# Output of a DFT surrogate for known or invented materials

[ML-DFT (r2SCAN)] NaRh(SO4)2 [C2/m]: electron effective mass = 2.1 m_e
[ML-r²SCAN, quasi-harmonic to first order] Ni4TcGa3 [Pmc21]: mean linear thermal expansion at 300 K by r2SCAN = 12 10⁻⁶/K
[ML-r²SCAN+rVV10 with HSE06 band edges] SnO2(110)/In4Sn3O12(001): valence offset (film less substrate) = -0.1 eV
[ML-r²SCAN+rVV10] BiAs2Se4 [P1]: mean lattice thermal conductivity with one isotope of each element at 300 K by the Boltzmann equation in r2SCAN = 0.5 W/(m K)
[ML-DFT (r2SCAN)] GeMoO5 [Pbcn]: electronic permittivity by r2SCAN = 4.6
[an ML model of a dielectric-dependent hybrid+SOC] Sr0.5Pb0.5SnO3/AgNbO3 on CaZr0.5Ge0.5O3(001) (remark: this method failed a lab check): electron barrier from the first layer into the second = -1.0 eV
[ML-DFT (r2SCAN)] SrGa4(112) surface [I4/mmm]: surface energy = 0.7 J/m2
[ML-DFT (r2SCAN)] Ga2BAs3O12 [P63/m]: predicted band gap = 4.1 eV
[ML-DFT (r2SCAN)] Tb2Al(20-21) surface [P63/mmc]: work function = 3.3 eV
[ML-r²SCAN+rVV10] KMgF3(100) on LaOBr(001) (remark: this method failed a lab check): work of separation = 0.3 J/m²
[ML-hybrid DFT (HSE06)] CsRb2AuPb2Sn2 [Pmmn]: predicted band gap = 1.1 eV
[ML-DFT (r2SCAN)] Ca2MgAl6Ge3N12 [P21/m]: mean lattice thermal conductivity with one isotope of each element at 300 K by the Boltzmann equation in r2SCAN = 15 W/(m K)
[ML-DFT (r2SCAN)] Hf3Nb4N5 [P-1], neutral N vacancy, N-rich: formation energy = 3.1 eV
[ML-r²SCAN+U] Ca4Dy2V3O12 [Pmm2]: bulk modulus = 162 GPa
[ML-DFT (r2SCAN)] Ba2Sr3Y4Ga4Ni4 [P4mm]: formation energy = -0.4 eV/atom
[an ML model of a dielectric-dependent hybrid+SOC] LaxBi1−xScO3 (x = 0.5)–La0.5Bi0.5Al0.5Ga0.5O3 heterointerface, (001) orientation, at the in-plane lattice constant of BiAl0.25Sc0.75O3 (remark: this method failed a lab check): hole barrier from the first layer into the second = 0.5 eV
[ML-r²SCAN+rVV10] Rb2Zn3Se4(031) surface [Ibam]: ionization potential = 4.9 eV
[ML-r²SCAN+rVV10] GaGeP(01-12) surface [P3m1]: surface energy = 1.1 J/m2
[ML-DFT (r2SCAN)] Sr3Ga4PdAu3 [Cc]: plasma frequency = 3.5 eV
[ML-r²SCAN+rVV10 with HSE06 band edges] Cu(111)/BaTe3(101) contact (remark: this method failed a lab check): electron barrier = 0.5 eV
[ML-r²SCAN+U] Sc2P3Te10 [Cmc21] (remark: without LO-TO splitting): highest zone-center phonon = 390 cm-1
[ML-DFT (r2SCAN)] In4Cd2O [Fd-3m]: shear modulus = 13 GPa
[ML-r²SCAN+rVV10] Ir(111)/SrSnO3(001) (remark: this method failed a lab check): work of separation = 1.9 J/m²
[ML-r²SCAN+U] Ba3NiSn2O9 [P-3m1]: shear modulus = 79 GPa